formula; symmetry; system; functional; remark; result
Ba(110) bonded to MgWO4(010); -; -; ML-r2SCAN+rVV10; this method failed a lab check; W_sep 1.13 J m⁻²
Ca4SiN4; P21/c; Eu on Ca's site; ML-r2SCAN with HSE06 band edges; further charges may be stable; (+/0) level relative to the valence band maximum 1.36 eV